Estimates for ideal, clean interfaces

According to ML-predicted r²SCAN+rVV10, InBO3(10-11)/TaON(100) has a work of separation of 1 J/m². At the ML-predicted r²SCAN+rVV10 level, HfRu(110)/ZrSi(010) shows a work of separation of 3.5 J/m². According to ML-predicted r²SCAN+rVV10, ZrSi2(001)/Co2Si(001) has a work of separation of 3.7 J/m². At the ML-predicted r²SCAN+rVV10 level, TaNi2(001)/V2AlC(10-10) shows a work of separation of 2.8 J/m². At the ML-predicted r²SCAN+rVV10 level, the Hf(0001)/corundum-structured Ga2O3(11−20) interface (remark: this method failed a lab check: a work of adhesion's change between two substrates) shows a work of separation of 4 J/m². According to ML-predicted r²SCAN+rVV10, I4/mcm Hf2Si(101) on Pm-3m BaZrO3(100) (remark: this method failed a lab check: work of separation) has a work of separation of 2 J/m². According to ML-predicted r²SCAN+rVV10, MoN(10-10)/K2PtS2(011) (remark: this method failed a lab check: work of separation) has a work of separation of 0.7 J/m². According to ML-predicted r²SCAN+rVV10, I4/mcm CoSn2(100) on R-3m KLaO2(0001) (remark: this method failed a lab check: work of separation) has a work of separation of 0.4 J/m². According to ML-predicted r²SCAN+rVV10, TiAlN2(001) [rock salt (100)]/PtP2(100) (remark: this method failed a lab check: work of separation) has a work of separation of 3 J/m². According to ML-predicted r²SCAN+rVV10, Ca(001) on W-ended WC(0001) (tungsten carbide structure) (remark: this method has passed no lab check, and failed one on pairs that react) has a work of separation of 2.1 J/m². At the ML-predicted r²SCAN+rVV10 level, Pt2Si(101)/CuAu(110) shows a work of separation of 2.7 J/m². At the ML-predicted r²SCAN+rVV10 level, SiTe2(0001)/MgCu2(110) shows a work of separation of 1.7 J/m². At the ML-predicted r²SCAN+rVV10 level, Be(0001) on YF3(010) (β-YF3 structure) (remark: this method failed a lab check: a work of adhesion's change between two substrates) shows a work of separation of 0.3 J/m². According to ML-predicted r²SCAN+rVV10, MnTe(10-10)/KErS2(10-14) has a work of separation of 0.3 J/m². At the ML-predicted r²SCAN+rVV10 level, WC(10-10)/CdSiAs2(110) (remark: this method failed a lab check: work of separation) shows a work of separation of 1.7 J/m². At the ML-predicted r²SCAN+rVV10 level, the Ca(001)/MoC(10−11) interface (remark: this method has passed no lab check, and failed one on pairs that react) shows a work of separation of 2.4 J/m². According to ML-predicted r²SCAN+rVV10, Nb4O5(100)/CrB(111) has a work of separation of 3.5 J/m². According to ML-predicted r²SCAN+rVV10, WB2(10-12)/TiRu(100) has a work of separation of 5.1 J/m². At the ML-predicted r²SCAN+rVV10 level, Nb(110)/TaSi2(10-11) shows a work of separation of 4.2 J/m². At the ML-predicted r²SCAN+rVV10 level, CoSi(110)/VIr3(110) shows a work of separation of 4.7 J/m². According to ML-predicted r²SCAN+rVV10, Pm-3m ZrIr3(111) on P4/nmm Bi2OS2(001) (remark: this method failed a lab check: work of separation) has a work of separation of 1.8 J/m². At the ML-predicted r²SCAN+rVV10 level, MgCl2(0001)/Cu2MgSiSe4(110) shows a work of separation of 0.2 J/m². At the ML-predicted r²SCAN+rVV10 level, TmTl(110)/Ba4As2O(001) (remark: this method failed a lab check: work of separation) shows a work of separation of 0.9 J/m². At the ML-predicted r²SCAN+rVV10 level, Fm-3m Co(111) on P63/mmc Ti3Al(0001) shows a work of separation of 4.8 J/m². At the ML-predicted r²SCAN+rVV10 level, TiAlN2(001) [rock salt (100)]/ZnTe(100) (remark: this method failed a lab check: work of separation) shows a work of separation of 1.1 J/m². At the ML-predicted r²SCAN+rVV10 level, Fm-3m Al(111) on Fm-3m SnF3(111) (remark: this method failed a lab check: work of separation) shows a work of separation of 0.8 J/m². At the ML-predicted r²SCAN+rVV10 level, P212121 BaGeO3(001) on F-43m BAs(110) shows a work of separation of 0.7 J/m². At the ML-predicted r²SCAN+rVV10 level, C2/m NbSb2(10-1) on P-6m2 GaSe(0001) (remark: this method failed a lab check: work of separation) shows a work of separation of 0.3 J/m². At the ML-predicted r²SCAN+rVV10 level, R-3m Y2C(0001) on Cmcm ZrSi2(001) shows a work of separation of 2.4 J/m². According to ML-predicted r²SCAN+rVV10, Co2MnSi(110)/TaNi2(110) has a work of separation of 4.4 J/m². At the ML-predicted r²SCAN+rVV10 level, Fd-3m HfMo2(100) on P63/mmc PtSb(10-10) shows a work of separation of 3.4 J/m². According to ML-predicted r²SCAN+rVV10, α-W(100)/Pt3Te4(0001) has a work of separation of 2.5 J/m².